Estimated by a model fitted to DFT

With ML-r²SCAN+rVV10, we obtain for the tetragonal Nb5Se4(110)/hexagonal SrPd5(10-10) interface an ideal work of separation of 2.2 J m⁻². Calculations on the orthorhombic Cr3C2(001)/monoclinic ZnAs2(100) interface with ML-r²SCAN+rVV10 (remark: this method failed a lab check: work of separation) yield an ideal work of separation of 2.1 J m⁻². With ML-r²SCAN+rVV10, we obtain for Pnma ZrGe(010) on Fm-3m ZrB12(110) an ideal work of separation of 3.3 J m⁻². With ML-r²SCAN+rVV10, we obtain for I4/mcm Nb5Si3(100) on P43212 ZnP2(001) (remark: this method failed a lab check: work of separation) an ideal work of separation of 2.3 J m⁻². With ML-r²SCAN+rVV10, we obtain for R-3c ScBO3(10-11) on P63/mmc WS2(0001) an ideal work of separation of 0.3 J m⁻². With ML-r²SCAN+rVV10, we obtain for the cubic CuBr(110)/hexagonal CdS(11-20) interface an ideal work of separation of 0.3 J m⁻². Calculations on the rock-salt TbN(100)/layered LiNbO2(0001) interface with ML-r²SCAN+rVV10 yield an ideal work of separation of 1 J m⁻². With ML-r²SCAN+rVV10, we obtain for I4/mcm CuAl2(110) on R-3c IrF3(0001) (remark: this method failed a lab check: work of separation) an ideal work of separation of 4.8 J m⁻². Calculations on the orthorhombic Zr3AlN(001)/L12 CuAu3(111) interface with ML-r²SCAN+rVV10 yield an ideal work of separation of 3.2 J m⁻². Calculations on the tetragonal CuInS2(101)/tetragonal MgSiAs2(110) interface with ML-r²SCAN+rVV10 yield an ideal work of separation of 0.8 J m⁻². With ML-r²SCAN+rVV10, we obtain for the cubic ZnS(110)/antiperovskite K3OI(100) interface an ideal work of separation of 0.9 J m⁻². Calculations on the cubic Mo3Si(111)/fluorite-type PtIn2(111) interface with ML-r²SCAN+rVV10 yield an ideal work of separation of 2.7 J m⁻². With ML-r²SCAN+rVV10, we obtain for the cubic YP(100)/cubic AlP(110) interface (remark: this method failed a lab check: work of separation) an ideal work of separation of 0.7 J m⁻². With ML-r²SCAN+rVV10, we obtain for P63/mmc ZrNi3(10-11) on Pm-3m YbIn(100) an ideal work of separation of 3.5 J m⁻². With ML-r²SCAN+rVV10, we obtain for I4/mmm La2BiO2(101) on Cmcm NiB(111) an ideal work of separation of 1.9 J m⁻². With ML-r²SCAN+rVV10, we obtain for the fcc Cu(100)/rhombohedral ZnPtF6(01-12) interface (remark: this method failed a lab check: work of separation) an ideal work of separation of 1.2 J m⁻². Calculations on P4/mbm YB4(100) on Im-3m Na(110) with ML-r²SCAN+rVV10 yield an ideal work of separation of 1.4 J m⁻². Calculations on Li(110) on LaInO3(100) (orthorhombic perovskite structure) with ML-r²SCAN+rVV10 (remark: this method failed a lab check: a work of adhesion's change between two substrates) yield an ideal work of separation of 2 J m⁻². Calculations on Pm-3m Na3OCl(100) on I41/amd HfSiO4(110) with ML-r²SCAN+rVV10 yield an ideal work of separation of 0.8 J m⁻². Calculations on the B2 HoMg(100)/α-Ti3SiC2(0001) interface with ML-r²SCAN+rVV10 yield an ideal work of separation of 3.5 J m⁻². Calculations on the cubic ZrRu(110)/rhombohedral GaF3(0001) interface with ML-r²SCAN+rVV10 (remark: this method failed a lab check: work of separation) yield an ideal work of separation of 2.8 J m⁻². With ML-r²SCAN+rVV10, we obtain for the tetragonal Ba2ZnN2(110)/tetragonal AgInS2(101) interface an ideal work of separation of 1.4 J m⁻². Calculations on the hexagonal Ru(10-10)/tetragonal Zr2Ni(101) interface with ML-r²SCAN+rVV10 yield an ideal work of separation of 5 J m⁻². Calculations on the fcc Co(100)/cubic LaRu2(100) interface with ML-r²SCAN+rVV10 yield an ideal work of separation of 3.6 J m⁻².